| crystal | space group | method | estimated bandgap energy [eV] |
|---|---|---|---|
| Cu<sub>3</sub>Sb<sub>4</sub>Sc<sub>3</sub> | I-43d | ML-G0W0 with spin-orbit coupling | 0.49 |
| Au<sub>3</sub>KTe<sub>2</sub> | P-3m1 | ML-HSE06 | 1.45 |
| lithium orthotellurate | R-3m | ML-HSE06 | 4.87 |
| C<sub>2</sub>Ca<sub>11</sub>N<sub>10</sub> | P6<sub>3</sub> | ML-HSE06 | 1.97 |
| Ca23YPaW7O48 | P-1 | ML-HSE06 | 4.33 |
| Ta3NSe3 | R-3 | ML-HSE06 | 0.00 |
| AgInMg<sub>2</sub>Se<sub>4</sub> | I-42m | an ML model of an optimally tuned hybrid with spin-orbit coupling | 2.76 |
| As<sub>2</sub>Cs<sub>2</sub>KSc | Ibam | ML-HSE06 | 1.77 |
| AlMgS<sub>5</sub>ScZn | P2<sub>1</sub>/m | ML-HSE06 | 2.54 |
| Cs<sub>9</sub>K<sub>2</sub>MoO<sub>10</sub>Pt<sub>3</sub> | Pnnm | ML-HSE06 | 1.34 |
| CdO<sub>3</sub>Sr<sub>2</sub> | Immm | ML-HSE06 | 2.92 |
| Ba<sub>3</sub>Ga<sub>2</sub>O<sub>6</sub> | R-3m | ML-HSE06 | 4.53 |
| I<sub>15</sub>Na<sub>3</sub>Sb<sub>5</sub>Tl | P3 | ML-HSE06 | 1.79 |
| K6Be8O11 | P-1 | ML-HSE06 | 5.17 |
| Ba<sub>2</sub>K<sub>4</sub>O<sub>6</sub>Rb<sub>2</sub>Sr | P4<sub>1</sub> | ML-HSE06 | 3.17 |
| Cd<sub>2</sub>Cl<sub>6</sub>Ge | P-31m | ML-HSE06 | 3.88 |